| Formula | Theory | Remark | Dens. [g/cm³] |
|---|---|---|---|
| non-crystalline GeAsTe (atomic ratio Ge:As:Te = 14:30:56) | ML-r²SCAN+rVV10 | a learned potential made the glass | 5.29 |
| non-crystalline LuSiAsS (atomic ratio Lu:Si:As:S = 25:13:15:47) | ML-r²SCAN+rVV10 | a learned potential made the glass | 5.60 |
| non-crystalline Si–Ge–Al–O (22.1 at.% Si, 7.8 at.% Ge, 4.1 at.% Al and 66 at.% O) | ML-r²SCAN+rVV10 | a learned potential made the glass | 2.61 |
| melt-quenched amorphous Fe<sub>28</sub>Ni<sub>32</sub>P<sub>11</sub>Zn<sub>29</sub> | ML-r2SCAN | a learned potential made the glass | 7.80 |
| non-crystalline GeSbTeS (atomic ratio Ge:Sb:Te:S = 7:17:72:4) | ML-r²SCAN+rVV10 | a learned potential made the glass | 5.65 |
| non-crystalline Si–Zn–Sn–O (27.7 at.% Si, 5.3 at.% Zn, 2.1 at.% Sn and 64.9 at.% O) | ML-r²SCAN+rVV10 | a learned potential made the glass | 2.75 |
| a-CaZrB (atomic ratio Ca:Zr:B = 81:14:5) | ML-r2SCAN | a learned potential made the glass | 2.05 |
| non-crystalline ZrSbTeSe (atomic ratio Zr:Sb:Te:Se = 39:34:9:18) | ML-r²SCAN+rVV10 | a learned potential made the glass | 6.16 |
| non-crystalline TiTeSe (atomic ratio Ti:Te:Se = 49:44:7) | ML-r²SCAN+rVV10 | a learned potential made the glass | 5.25 |
| non-crystalline Nb–La–Ta–Si–O (16.1 at.% Nb, 9.1 at.% La, 4.1 at.% Ta, 2.2 at.% Si and 68.5 at.% O) | ML-r²SCAN+rVV10 | a learned potential made the glass | 5.41 |
| amorphous Al84Pd11La5 oxide | ML-r²SCAN+rVV10 | a learned potential made the glass | 3.81 |
| non-crystalline InGeSe (atomic ratio In:Ge:Se = 22:46:32) | ML-r²SCAN+rVV10 | a learned potential made the glass | 5.42 |